Estimated by a model fitted to DFT

ML-estimated r²SCAN+rVV10 run on cubic PtSn₂(110)/trigonal Sc₂C(101̄0) stack finished: work of separation = 1.9 J/m²
ML-estimated r²SCAN+rVV10 run on Mn5Si3-type Y₅Si₃(101̄0)/tetragonal Mn₂Au(001) stack finished: work of separation = 2.77 J/m²
ML-estimated r²SCAN+rVV10 run on TaN(112̄0) (P6̄2m)/orthorhombic BaSiO₃(001) stack (remark: this method failed a lab check: work of separation) finished: work of separation = 0.72 J/m²
ML-estimated r²SCAN+rVV10 run on α2-Ti₃Al(0001)/cubic PdCu₃(110) stack finished: work of separation = 4.23 J/m²
ML-estimated r²SCAN+rVV10 run on CsCl-type TbZn(100)/orthorhombic W₂C(111) stack finished: work of separation = 4.05 J/m²
ML-estimated r²SCAN+rVV10 run on Be(0001) deposited on YVO₄(110) (zircon type) (remark: this method failed a lab check: a work of adhesion's change between two substrates) finished: work of separation = 0.96 J/m²
ML-estimated r²SCAN+rVV10 run on B2 YAg(111)/B2 TiRe(110) stack finished: work of separation = 3.17 J/m²
ML-estimated r²SCAN+rVV10 run on cubic ZrRu(111)/cubic AlAs(100) stack (remark: this method failed a lab check: work of separation) finished: work of separation = 3.32 J/m²